formula	symmetry	case	theory	remark	(+1/0) CTL above the VBM [eV]
C14H10O5	P-1	H vacancy	ML-DFT-HSE06	further charges may be stable	1.41
MgBe2Se3	Cc	Se on Mg's site	ML-DFT-HSE06	further charges may be stable	0.81
ZnGa2O4	P4122, no. 91	Si substituting for Ga	ML-DD-RSH-CAM	further charges may be stable	5.48
Ag2HgSiS4	Pmn21, no. 31	Mg substituting for Ag	ML-DFT-HSE06	further charges may be stable	1.65
ordered Mg0.125Zn0.875O	Cm, no. 8	C substituting for O	ML-r2SCAN with HSE06 band edges	further charges may be stable	1.44
Zn2Cd6AgBi5Se16	P3221, no. 154	Br substituting for Se	ML-r2SCAN+rVV10 with HSE06 band edges	further charges may be stable	1.43
ZrNH	R-3m, no. 166	Co substituting for Zr	ML-DFT-HSE06	further charges may be stable	0.38
ordered Ga0.25Al0.75As	P-43m, no. 215	Cr substituting for Ga	ML-r2SCAN with HSE06 band edges	further charges may be stable	0.40